README: all listed values are machine-learned estimates of what the stated method would give and should not be cited as calculations or measurements. Some random noise has been added.

Method: ML-predicted hybrid DFT (HSE06); property: association energy (energy released on pairing) for neutral defects; structure: Sr on Si's site next to Ta on Si's site in diamond cubic Si (Fd-3m); value: 3.14 eV.
If you need the E_b (neutral defects, isolated defects minus complex) for the (Sb_Ge–Pd_Si) defect complex in zinc-blende Si0.5Ge0.5 (an ordered alloy), ML-predicted hybrid DFT (HSE06) gives 1.9 eV.
Evaluating the binding energy for neutral defects (energy cost of separating the pair) for Ba on a lattice site adjacent to Ni on a lattice site (Ba<sub>Si</sub>–Ni<sub>Si</sub>) in silicon-I with ML-predicted hybrid DFT (HSE06) gives 1.8 eV.
Property: binding energy of the added interstitial; system: diamond-cubic Ge (Fd-3m) containing one carbon atom in an interstitial position attached to a dopant-vacancy complex of composition PV (remark: all defects neutral); ML-predicted hybrid DFT (HSE06) value: about 3.30 eV.
We report the ML-predicted hybrid DFT (HSE06) capture energy (drop in energy on adding one neutral interstitial to the neutral cluster) for the Zn_i defect added to a complex of one vacancy and four Ga on adjoining lattice sites in diamond cubic Si (Fd-3m) as 2.5 eV.
Here the binding energy (positive if they attract) (between neutral defects) for a rhenium–ruthenium defect pair (Re<sub>Si</sub>–Ru<sub>Si</sub>) in zinc-blende Si<sub>0.5</sub>Ge<sub>0.5</sub> (atomically ordered alloy) is given by ML-predicted hybrid DFT (HSE06) as 0.7 eV.
Based on ML-predicted hybrid DFT (HSE06), the association energy for neutral pair from neutral constituents (energy cost of separating the pair) for a vanadium atom occupying a Ge lattice site next to a W atom occupying a Si lattice site in zinc blende Si₀.₅Ge₀.₅ (long-range-ordered alloy) is estimated at about 2.0 eV.
The ML-predicted hybrid DFT (HSE06) number for the E$_{b}$ for neutral pair from neutral constituents (> 0 is attractive) of F on Si's site next to Ta on Si's site in diamond cubic Si (Fd-3m) is 2.75 eV.
For reference, the ML-predicted hybrid DFT (HSE06) binding energy for neutral pair from neutral constituents (energy cost of separating the pair) for Ca on Ge's site next to interstitial Pt in diamond-cubic Ge (Fd-3m) is 2.1 eV.
System: Br on Si's site next to interstitial Co in zinc-blende SiGe (F-43m, an ordered alloy); functional: ML-predicted hybrid DFT (HSE06); pairing energy (neutral defects, positive = bound): about 1.3 eV.
The binding energy (positive if they attract) (between neutral defects) that ML-predicted hybrid DFT (HSE06) assigns to Nb on Ge's site next to interstitial Na in zinc-blende SiGe (F-43m, an ordered alloy) is 0.8 eV.
The ML-predicted hybrid DFT (HSE06) sequential binding energy (energy with which the preformed neutral cluster holds one further neutral interstitial) for the vacancy-dopant cluster Mg3V in germanium after capturing an extra oxygen atom between lattice sites is 4.3 eV.
Turning to the W_i defect attached to the vacancy-centred N4V cluster in diamond cubic Si (Fd3̄m) (remark: all defects neutral), the ML-predicted hybrid DFT (HSE06) interstitial-to-cluster binding energy amounts to 0.11 eV.
